# Values estimated by a neural network for possibly hypothetical materials

formula; space group; system; theory; remark; result
HfCuGeAs; P4/nmm, #129; (001) surface; ML-RPBE; -; ΔE_H (RPBE) -0.35 eV
Al2SiO5; I41/amd, #141; -; ML-hybrid DFT (HSE06); -; high-frequency relative permittivity 2.80
zinc-blende AlN(110) contacted by monoclinic Ni3Sn4(001); -; -; ML-r²SCAN+rVV10 with HSE06 band edges; this method failed a lab check; n-type barrier height 2.04 eV
AlSbO4; I41md, #109; (110) surface, from the bulk band edges; ML-DFT (r2SCAN); -; ionization potential (IP) 8.41 eV